Output of a DFT surrogate (not first-principles results).

According to ML-r2SCAN+rVV10, ordered Rb1.5Cs0.5S in P-4m2 (at T = 300 K) has a lattice thermal diffusivity of 1.45 mm²/s.